Machine-learning estimates, not calculations

Calculations on C on O's site next to Si on Zn's site in wurtzite ZnO with ML-HSE06 yield a binding energy (positive if they attract) (Fermi level at mid-gap) of 0.95 eV.
Calculations on Br on As's site next to a vacancy of Ga in zinc-blende GaAs (F-43m) with estimated HSE06 yield a binding energy, neutral complex from neutral partners of 3.49 eV.
With ML-HSE06, we obtain for sulfur on the phosphorus site beside silver at an indium site in zinc-blende InP an energy released by the reaction Ag_In(-1) + S_P(+1) → Ag_In–S_P(0) of 0.66 eV.
Calculations on the As_Hf-Sr_Hf pair in monoclinic HfO2 with ML-estimated HSE06 yield a binding energy (positive if they attract) (As_Hf(+1) + Sr_Hf(0) → As_Hf–Sr_Hf(+1)) of 1.02 eV.
With ML-estimated HSE06, we obtain for the Cu_Si-Nb_Si complex in hafnon, HfSiO4 a binding energy of the -1 complex of 0.88 eV.
With surrogate HSE06, we obtain for interstitial Fe next to interstitial vanadium (V, which isn't a vacancy) in β-Ga2O3 (C2/m) a binding energy (positive if they attract) (Fe_i(+2) + vanadium_i(+3) → Fe_i–vanadium_i(+5)) of -1.41 eV.
With estimated HSE06, we obtain for a sodium atom at an interstitial site beside lithium at a gallium site in wurtzite GaN a binding energy (positive if they attract) (Fermi level at the valence band's top) of 0.58 eV.
Calculations on the first-neighbour pair formed by the Cu interstitial and an interstitial F atom in α-quartz SiO2 with surrogate HSE06 yield a neutral complex dissociation energy of 5.87 eV.
Calculations on the +2 state of substitutional Si on the Te sublattice diffusing with a Te vacancy in zinc-blende ZnTe with ML-r2SCAN yield a migration enthalpy of 1.36 eV.
Calculations on interstitially diffusing Ni, q = +2 in C (diamond-cubic) with ML-predicted r2SCAN yield a migration enthalpy of 1.07 eV.
With ML-predicted HSE06, we obtain for the S_Sb-Li_i complex in zinc-blende GaSb a binding energy (Fermi level at the valence band's top) of -0.2 eV.
With ML-HSE06, we obtain for a beryllium atom occupying a gallium site beside boron substituting for indium in InGaZnO4 (P2/m) (an ordered alloy) (remark: shallow levels aren't counted) a +1/0 ionization level above the VBM of 0.48 eV.